Surrogate-model predictions

Calculations on rhombohedral NaInSe2(10-14) on top of rhombohedral KTbS2(10-14) with ML-r2SCAN+rVV10 yield a work of separation of 0.83 J/m².

With ML-r2SCAN+rVV10, we obtain for K(110) on Nb-terminated 211 MAX-type Nb2AlC(0001) (remark: this method has passed no lab check, and failed one on pairs that react) a work of separation of 1.01 J/m².

Calculations on orthorhombic Ru5Si3(110) on top of cubic KBr(110) with ML-r2SCAN+rVV10 (remark: this method failed a lab check: work of separation) yield a work of separation of 0.66 J/m².

Calculations on orthorhombic Ir2Si(001) on top of tetragonal Ba4Sb2O(101) with ML-r2SCAN+rVV10 (remark: this method failed a lab check: work of separation) yield a work of separation of 1.6 J/m².

Calculations on rhombohedral Zr3O(11-23) on top of cubic CoSi(100) with ML-r2SCAN+rVV10 yield a work of separation of 4.14 J/m².

With ML-r2SCAN+rVV10, we obtain for Cu(001) on Co-terminated FeSi-type CoSi(111) (remark: this method has passed no lab check, and failed one on pairs that react) a work of separation of 3.03 J/m².

With ML-r2SCAN+rVV10, we obtain for hexagonal MoP(10-10) on top of cubic SrTe(100) (remark: this method failed a lab check: work of separation) a work of separation of 0.73 J/m².

With ML-r2SCAN+rVV10, we obtain for tetragonal CdZnTe2(001) [zincblende (100)] on top of cubic PbSe(100) a work of separation of 0.57 J/m².

With ML-r2SCAN+rVV10, we obtain for tetragonal PdHg(110) on top of hexagonal WC(11-20) a work of separation of 2.64 J/m².

With ML-r2SCAN+rVV10, we obtain for Ce(111) on CoSi2(110) (fluorite structure) (remark: this method has passed no lab check, and failed one on pairs that react) a work of separation of 3.51 J/m².

With ML-r2SCAN+rVV10, we obtain for hexagonal Pt2B(0001) on top of hexagonal Ru(10-10) a work of separation of 4.37 J/m².

With ML-r2SCAN+rVV10, we obtain for I4/mcm CuAl2(101) on Fm-3m PaN(111) a work of separation of 3.15 J/m².